Estimates from a network trained on simulations for known or invented materials.

Compound	Symmetry	Functional	Interband contribution to ε_2 at 2 eV
IrCdGa2	Cmmm	ML-r2SCAN	10.7
BaRuSi3	I4mm	ML-r2SCAN	13.2
ScHfIr6	P4/mmm	ML-r2SCAN	23.3
Mg2Pd9Cu	P4/mmm	ML-r2SCAN	15.7
BaNi2Si2	Cmcm	ML-r2SCAN	14.1
Ta14In21Cu5Pd10	P2/m	ML-r2SCAN	25.4
Hf6InP2	P-62m	ML-r2SCAN	27.2
Zn15Al4Hf	P4/mmm	ML-r2SCAN	24.5
Ba4MnZn3Ge8Bi4	I-4m2	ML-r2SCAN	20.6
La2Cu3ZnGa4	P-1	ML-r2SCAN	16.3
Ni2V9S6	P-62m	ML-r2SCAN	21.5
GaZr2Rh	Immm	ML-r2SCAN	21.3
Zr2CuGe	Amm2	ML-r2SCAN	15.0
Y6Co2Pt	Immm	ML-r2SCAN	20.7
Ga4Fe8Ag2Mo3Ru7	I4mm	ML-r2SCAN	33.4
BaCu2Ta4	Cmmm	ML-r2SCAN	17.3
GePd3Al2	P-3m1	ML-r2SCAN	12.4
VTaNb2C4	P2/m	ML-r2SCAN	11.8
LaYAu2Zn2	P3m1	ML-r2SCAN	12.0
Dy6Ga3Sn7	P-6	ML-r2SCAN	23.8
MgSn5Sb3Se2	Cmmm	ML-r2SCAN+rVV10	33.4
Zr14Ti5Zn11Co22	F-43m	ML-r2SCAN	25.2
Ca2WPt3Al4	P-4m2	ML-r2SCAN	20.0
HfSb2Ir4Ru	Cmcm	ML-r2SCAN	25.1
Pr2Ga17	R-3m	ML-r2SCAN	31.4
Mg12Zn5Ga3Bi3	F-43m	ML-r2SCAN	34.7
Be5Te	Cm	ML-r2SCAN	16.2
Mn3Pd12Sb	P4/mmm	ML-r2SCAN	23.8
Rh3PtGa2	P2/m	ML-r2SCAN	21.0
SrLa5Te8	I-4	ML-r2SCAN+rVV10	2.23
CaTa16Sn4IrPd	P2_1/m	ML-r2SCAN	23.2
Cs2RbAg2PdBr9	P2_1	ML-r2SCAN+rVV10	2.27